Q: What does ML-r2SCAN+rVV10 give for a (0001) slab of Hf<sub>7</sub>Sn<sub>2</sub>O<sub>6</sub> [P6<sub>3</sub>/mmc]?
A: The work function φ is 4.21 eV.